Predictions of a model fitted to DFT for possibly hypothetical materials (not calculations).

FeCoNi10O18 (Pna2_1, No. 33); ML-HSE06; electronic contribution to the dielectric constant 7.51
amorphous Mo-S-Ge (40 at.% S and 14 at.% Ge, balance Mo); ML-r2SCAN with HSE06's shift (remark: a learned potential made the glass; this method failed a lab check); estimated Eg (Tauc) 2.27 eV
LaMn6Hf6 (Imm2, No. 44); ML-r2SCAN; shear modulus 57 GPa
Sr6ZrO8 (Fm-3m), Y on Sr's site; ML-DD-RSH-CAM (remark: further charges may be stable); charge-state transition level (0/1+) referenced to the VBM 6.46 eV
CoNi3P2 (Ibam); ML-r2SCAN; B0 211 GPa
Sc6PdInC2(0 1 0) surface (P2, No. 3); ML-r2SCAN; specific surface energy 1.50 J m⁻²
amorphous Se-Te-As (41 at.% Te and 12 at.% As, balance Se); ML-r2SCAN+rVV10 (remark: a learned potential made the glass); ρ 5.02 g/cm^3
Ba2Ti3O8 (Fmm2, No. 42); ML-r2SCAN0 (remark: without LO-TO splitting); highest phonon wavenumber at q = 0 (without LO–TO splitting) 810 1/cm
YCo2Sn2 (P21/m); ML-r2SCAN; B0 90 GPa
monolayer MoSe2 on Pt(111); ML-r2SCAN+rVV10; energy per unit area to separate the interface into unrelaxed slabs 1.09 J m⁻²
amorphous Te-As-Sb-Ga (22 at.% As, 17 at.% Sb and 4 at.% Ga, balance Te); an ML model of a learned potential; ρ 5.68 g/cm^3
amorphous Te-Se-Si (19 at.% Se and 13 at.% Si, balance Te); ML-r2SCAN+D3 (remark: a learned potential made the glass); energy of formation (E_form) 0.01 eV atom⁻¹